According to ML-r2SCAN+rVV10, GaBiAl₂ (I4̄2d, tetragonal) has a transverse contraction ratio of 0.287.
According to ML-HSE06+D3, Mg₄PoSe₃ (P3̄m1, trigonal) has a density ρ of 5.15 g/cc.
At the ML-r2SCAN meta-GGA level, Ru₁₂MoFe₃Al₂Zr₁₅ (I4/mmm, tetragonal) shows a Fermi-level density of states of 0.262 per eV per atom.
According to ML-r2SCAN + spin-orbit coupling, C₁₀H₁₅NO₂S (P2₁, monoclinic) has a conduction-band spin splitting of 0.0 meV.